Machine-learning estimates for real and hypothetical materials.

Calculations on amorphous As57Al30Mg13 oxide with an ML model of a learned potential yield a density of 3.3 g/cm³.
With ML-r²SCAN+rVV10, we obtain for rhombohedral MgTiO3(01-12) on cubic ZrCoBi(110) (remark: this method failed a lab check) a work of separation of 1.3 J/m².